Machine-learning estimates, not calculations

YB2(10-11) (P6/mmm)/GeO2(10-11) (P3_121) | ML-estimated r2SCAN+rVV10 (remark: this method failed a lab check: work of separation) | work of separation: 3.11 J/m²
BaMoO3(110) (Pm-3m)/VNi3(101) (I4/mmm) | ML-estimated r2SCAN+rVV10 | work of separation: 2.62 J/m²
Fm-3m PbSe(110) on F-43m InAs(110) | ML-estimated r2SCAN+rVV10 | work of separation: 0.91 J/m²
LuS(100) (Fm-3m)/Cu15Si4(110) (I-43d) | ML-estimated r2SCAN+rVV10 | work of separation: 1.98 J/m²
Ce(001) on SnO2(100) (rutile structure) | ML-estimated r2SCAN+rVV10 (remark: this method failed a lab check: a work of adhesion's change between two substrates) | work of separation: 5.25 J/m²
Pnma Ca2Si(100) on Pm-3m BaSnO3(100) | ML-estimated r2SCAN+rVV10 | work of separation: 2.63 J/m²
V3Si(100) (Pm-3n)/Ag2O(100) (Pn-3m) | ML-estimated r2SCAN+rVV10 (remark: this method failed a lab check: work of separation) | work of separation: 4.61 J/m²
Fm-3m TaN(100) on Fm-3m PbS(100) | ML-estimated r2SCAN+rVV10 (remark: this method failed a lab check: work of separation) | work of separation: 1.58 J/m²